amorphous Ta73Zr13Al9Ba5 oxide by ML-r2SCAN with HSE06's shift (remark: a learned potential made the glass; this method failed a lab check) -> estimated Tauc gap 4.76 eV
orthorhombic AlGaN2(010) [wurtzite (10-10)] covered by tetragonal TiAl(110) by ML-r2SCAN+rVV10 (remark: this method failed a lab check) -> work of separation 2.63 J/m²
ScBiS3 [P2_1/m, No. 11], (10-1) surface plane by ML-RPBE -> adsorption energy of H by RPBE 0.79 eV
ZnLu on amorphous Al2O3 by ML-r2SCAN (remark: a learned potential made the glass; this method failed a lab check) -> effective work function 3.43 eV
K6Cu2Sn8Sb4Au [P-4m2, No. 115] by ML-r2SCAN+rVV10 -> bulk modulus 32.9 GPa
PdBa3Sb2 [Pnma, No. 62], La replacing Pd (LaPd) by ML-HSE06 (remark: further charges may be stable) -> transition level above valence band (+1/0) 0.56 eV
monolayer SnS contacted by Cd(10-10) by ML-r2SCAN+rVV10 -> unrelaxed work of separation 0.52 J/m²
SrPuCu2O4 [C2/m] by ML-r2SCAN+U -> energy of formation -2.27 eV/atom
SrO-GeO2-Y2O3 glass (molar ratio 65.6:23.3:11.1) by ML-r2SCAN (remark: a learned potential made the glass) -> estimated gap with tail states 3.46 eV
amorphous Hf70Ca30 oxide by ML-r2SCAN+rVV10 (remark: a learned potential made the glass) -> Young's modulus 120 GPa
Zn3Li4TeF14 [P2_12_12_1, No. 19], evaluated at temperature T = 300 K by ML-r2SCAN -> isotopically pure lattice thermal conductivity 1.37 W/(m K)
PbO-Ta2O5-SiO2 glass (molar ratio 73.1:14.3:12.6) by ML-r2SCAN+rVV10 (remark: a learned potential made the glass) -> Young's modulus 39.4 GPa